Surrogate-model predictions (not calculations).

With ML-r²SCAN+rVV10, we obtain for amorphous Si92Ga8 oxide (remark: a learned potential made the glass) a formation energy of -2.9 eV/atom. Calculations on the Sn5Si3N(021) surface (#8) with an ML model of the study of adsorption in HSE06 (starting from r²SCAN's structures) yield an adsorption energy of CO by HSE06 of -0.6 eV. With ML-r²SCAN+rVV10, we obtain for the cubic Au (100)/cubic Ca2Ta2O7 (110) interface (remark: this method failed a lab check) a work of separation of 0.6 J/m². Calculations on Zn(0001) on LiCl(110) (rock salt structure) with ML-r²SCAN+rVV10 (remark: this method failed a lab check) yield a work of separation of 0.3 J/m².